crystal & space group & method & ε_2^inter(3 eV) \\
\hline
CuLa2Pd3Zn4 & #166 & ML-r2SCAN meta-GGA & 9.2 \\
Au3Co4Cr2Ir6Mg40 & #2 & ML-r2SCAN meta-GGA & 11.4 \\
AgAl3Ge4La2 & #115 & ML-r2SCAN meta-GGA & 18.6 \\
Ga2Ni2Y & #129 & ML-r2SCAN meta-GGA & 8.5 \\
Dy2RhSi3 & P63/mmc & ML-r2SCAN meta-GGA & 13.0 \\
AlNb14Pd & #123 & ML-r2SCAN meta-GGA & 16.8 \\
Y3ScSi4Rh2 & I-4 & ML-r2SCAN meta-GGA & 12.0 \\
HfN4Sc3 & #166 & ML-r2SCAN meta-GGA & 2.04 \\